Estimates, from a fitted model

ML-estimated thermal expansion coefficient [10⁻⁶ K⁻¹]
Se₀.₇P₀.₃: 20.5
N₂Y₃: 9.2
KErMo₀.₆W₁.₄O₈: 10.9
AlFe₄Hf: 10.3
C₂PdTi₃: 8.7
Ni2FeH6: 17.3
CeGeO₂P: 11.0
TaC₀.₇₅₂Si₀.₁₈₈ [Fm-3m, No. 225]: 7.7
NaSrVO4: 14.8
Ni2Rh2S5: 10.7
O₈PbW₂: 2.5
GaHf₂S [P6₃/mmc, No. 194]: 9.6
KTa0.82Nb0.18O3: 7.4
Cl₃In: 29.6
Mg₂NNi₂Sm: 12.8
LuMo3O9: 7.9
CInRu₂: 8.5
MgTiCoReO6: 8.3
O₈SiTi₃: 6.6
Mn₂O₁₃V₄: 10.5
Be₃Lu₂Si₅ [Ibam, No. 72]: 11.3
PTbTe: 12.5
AuNiTi: 11.4
CuMgO₂: 12.1
Cu4Ge3: 17.1
NbVO5: 4.0
KTa0.33Nb0.67O3: 7.9
Eu3CoON2 [P4/mmm]: 14.5
Br₂Ho: 24.6
La₆O₁₀Se₄Si: 11.0
Zr₀.₃₃Cd₀.₆₇Ru: 9.2
O₈Ta₂W: -0.6